Output of a DFT surrogate (not first-principles results)

## amorphous GeAsSbTe (atomic ratio Ge:As:Sb:Te = 20:4:21:55)
ML-HSE06 results
remark: a learned potential made the glass
predicted gap without tail states: 1.22 eV

## amorphous Si41Ti30La29 oxynitride with 20% N
ML-HSE06 results
remark: a learned potential made the glass
predicted gap with tail states: 3.63 eV